Approximate values from a learned model for possibly hypothetical materials (not first-principles results)

orthorhombic Ga4Y2YbZn (Amm2, orthorhombic) by ML-DFT (r2SCAN) => absorptive part of the interband relative permittivity at 1.25 eV 27.6
Zr6Zn5In (Immm) by ML-DFT (r2SCAN) => absorptive part of the interband relative permittivity at 1.25 eV 27.0